Machine-learning estimates, not calculations

{"compound": "monoclinic ZrO2", "space_group": "P21/c", "system": "nearest-neighbor pair of a vacant Zr site and a vacancy on the Zr site", "method": "ML-HSE06", "binding energy of the neutral pair [eV]": 1.06}